Machine-learning estimates, not calculations

P21/m TiS3(10-1) on P213 RuSi(110) by ML-estimated r²SCAN+rVV10 -> work of separation 1.39 J/m²
Au(001) on ZnWO4(010) (wolframite structure) by ML-estimated r²SCAN+rVV10 (remark: this method failed a lab check: a work of adhesion's change between two substrates) -> work of separation 0.61 J/m²
cubic Ca3SnO(100)/SiO2(001) [P41212] interface by ML-estimated r²SCAN+rVV10 -> work of separation 1.85 J/m²
cubic Sc3InN(100)/orthorhombic TcP3(100) interface by ML-estimated r²SCAN+rVV10 (remark: this method failed a lab check: work of separation) -> work of separation 2.43 J/m²
hexagonal Cr2AlC(0001)/cubic PbS(111) interface by ML-estimated r²SCAN+rVV10 (remark: this method failed a lab check: work of separation) -> work of separation 1.31 J/m²
cubic LaTe(100)/tetragonal BPO4(100) interface by ML-estimated r²SCAN+rVV10 (remark: this method failed a lab check: work of separation) -> work of separation 0.63 J/m²
cubic RbF(100)/monoclinic ZnAs2(100) interface by ML-estimated r²SCAN+rVV10 -> work of separation 0.41 J/m²
cubic ScB12(100)/tetragonal BaO2(001) interface by ML-estimated r²SCAN+rVV10 (remark: this method failed a lab check: work of separation) -> work of separation 4.34 J/m²
tetragonal BaTiO3(210)/rhombohedral CdCl2(0001) interface by ML-estimated r²SCAN+rVV10 -> work of separation 0.33 J/m²
orthorhombic BaAg2(121)/orthorhombic Sc2S3(001) interface by ML-estimated r²SCAN+rVV10 (remark: this method failed a lab check: work of separation) -> work of separation 0.98 J/m²
Cmcm CaTi2O4(001) on I-42d CuBS2(103) by ML-estimated r²SCAN+rVV10 (remark: this method failed a lab check: work of separation) -> work of separation 1.69 J/m²
CsCl-type SmRh(100)/tetragonal Y2Ge2O7(001) interface by ML-estimated r²SCAN+rVV10 (remark: this method failed a lab check: work of separation) -> work of separation 2.05 J/m²
wurtzite-derived Zn2PN3(100)/cubic K2Pt(110) interface by ML-estimated r²SCAN+rVV10 -> work of separation 0.99 J/m²
rhombohedral RbDyS2(11-20)/antifluorite Na2O(111) interface by ML-estimated r²SCAN+rVV10 -> work of separation 0.56 J/m²
1T-PdTe2(0001)/hcp Os(0001) interface by ML-estimated r²SCAN+rVV10 -> work of separation 2.27 J/m²
cubic ScNiBi(110)/orthorhombic GeSe(100) interface by ML-estimated r²SCAN+rVV10 -> work of separation 0.95 J/m²
hexagonal Zr(10-10)/cubic LaH2(111) interface by ML-estimated r²SCAN+rVV10 -> work of separation 2.04 J/m²
Cmcm VB(001) on I-4 Zr3Te(101) by ML-estimated r²SCAN+rVV10 -> work of separation 3.76 J/m²
trigonal Sc2C(0001)/monoclinic TiO(20-1) interface by ML-estimated r²SCAN+rVV10 -> work of separation 2.07 J/m²
Pt(001) bonded to TaC(001) (rock salt type) by ML-estimated r²SCAN+rVV10 (remark: this method has passed no lab check, and failed one on pairs that react) -> work of separation 3.64 J/m²
cubic RuAl(100)/cubic LaRu2(100) interface by ML-estimated r²SCAN+rVV10 -> work of separation 4.92 J/m²
cubic ZrRu(110)/orthorhombic Ca2Si(100) interface by ML-estimated r²SCAN+rVV10 (remark: this method failed a lab check: work of separation) -> work of separation 1.73 J/m²
rhombohedral NaLuS2(10-14)/tetragonal SrMoO4(001) interface by ML-estimated r²SCAN+rVV10 -> work of separation 0.91 J/m²
antifluorite Rh2P(100)/cubic CoSi2(111) interface by ML-estimated r²SCAN+rVV10 -> work of separation 4.64 J/m²
monoclinic Pt3Si(10-1)/hexagonal CuAlO2(10-10) interface by ML-estimated r²SCAN+rVV10 (remark: this method failed a lab check: work of separation) -> work of separation 1.38 J/m²
cubic NbRuSb(100)/tetragonal AlInAs2(001) [zincblende (100)] interface by ML-estimated r²SCAN+rVV10 -> work of separation 2.11 J/m²
hexagonal NbAu2(11-20)/hexagonal Ni3N(0001) interface by ML-estimated r²SCAN+rVV10 -> work of separation 4.2 J/m²
monoclinic Nb2Se(001)/body-centered tetragonal In(110) interface by ML-estimated r²SCAN+rVV10 -> work of separation 0.85 J/m²
monoclinic Bi2In4S9(001)/orthorhombic Sb2Se3(100) interface by ML-estimated r²SCAN+rVV10 -> work of separation 0.48 J/m²
orthorhombic CsCuO(100)/tetragonal ZrO2(001) interface by ML-estimated r²SCAN+rVV10 -> work of separation 1 J/m²
fcc Pd(100)/cubic Mo3Ga(110) interface by ML-estimated r²SCAN+rVV10 -> work of separation 4.84 J/m²
Im-3m Ta(100) on Pm-3m CsPbF3(100) by ML-estimated r²SCAN+rVV10 (remark: this method failed a lab check: work of separation) -> work of separation 1.81 J/m²